Estimates, from a fitted model

# ML-estimated fundamental band gap [electron volts]; ML-estimated point of fusion [K]; ML-estimated thermal conductivity k [W/m·K]; ML-estimated Debye temperature Θ_D [kelvins]; ML-estimated compression modulus [GPa]
Cu2InCr0.4Al0.6S4 (I-4) 1.80 1302 1.81 290 76
Ca2InS5Tb 2.70 1543 1.27 290 60
S10Sn4Zr3 1.27 1262 1.27 240 34.1
In0.94Ga0.06P 1.44 1259 21.0 310 69
CdSe0.02Te0.98 1.47 1308 3.70 160 41.4
CsSn0.41Pb0.59I3 1.36 787 0.280 110 14.2
KSb0.15As0.85S2 (P1) 2.11 743 1.01 190 16.2
LiMoNa3O5 (C2/m) 3.45 1087 1.94 410 53
Na5RbTe3 2.45 1141 1.59 190 18.9
BaLiSbTe3 0.85 1036 0.58 170 25.5
AsFeOZn 0.50 1291 4.66 310 83
PbCe0.41Se0.59O3 3.22 1277 1.04 240 58
CsSnBr1.31Cl1.69 2.29 650 0.67 150 19.5
Cs2Mg6V2Zn3O15 3.45 1580 2.08 440 82
Br12Cs4CuIn2 1.93 787 0.501 120 13.9
K1.2Rb0.8PtI6 1.31 691 0.56 110 13.9
CsCu0.7Pb1.3Br5 2.00 689 0.390 110 12.8
CdO0.96F0.04 2.60 1598 6.0 340 145
Na0.8Li0.2TmS2O8 7.35 1121 2.11 390 58
Zn0.06Mn2.94O4 2.12 1756 4.44 490 167
Sr3Ru2S7 0.74 1394 1.42 270 65
K1.9Rb0.1SrSi3Se8 2.92 963 0.71 190 20.7
S2SrTe 1.64 1044 1.44 220 36.3
Na0.02Li0.98EuH3 1.50 1008 5.3 450 42.3
B2Na4O7SnSr 3.72 1244 1.48 380 54
Cu0.45Ag1.35Se (Fm-3m) 0.62 993 0.280 160 60
Mn0.96Fe0.04Sn9O20 3.53 1900 27.7 540 212
Ag2BaPbSe4 1.08 1059 0.436 150 36.7
Zn0.79Cu1.21O 1.98 1383 2.77 300 108
AuCl5Li2O15 3.44 401 1.48 230 16.9
K3.75Rb0.25Hf3Se14 1.96 1049 0.99 170 23.8
Li2Se4SnSr 2.25 1204 1.42 220 32.4